# Approximate values from a learned model for possibly hypothetical materials (not calculations)

compound & symmetry & system & theory & remark & result \\
\hline
PtIn$_{2}$ (111) on a Li$_{2}$Te (111) substrate, lattice match 3 & - & - & ML-r2SCAN+rVV10 with HSE06 band edges & this method failed a lab check & n-SBH 1.45 eV \\
GeS$_{2}$ & P2$_{1}$/c, monoclinic & point defect N$_{S}$ & ML-DFT-HSE06 & further charges may be stable & trap level E$_{t}$ − E$_{v}$ (-/0) 1.36 eV \\